Estimated by a model fitted to DFT

We ran surrogate r²SCAN+rVV10 on wurtzite-derived Mg2PN3(100) deposited on tetragonal CdAs2(110) and found that its W_sep is 0.9 J m⁻².